A fitted model's guesses (not simulated directly)

When CuH$_6$F$_8$ (space group #190) is calculated with ML-DFT-r2SCAN, the hole eff. mass is 28.9 m_e.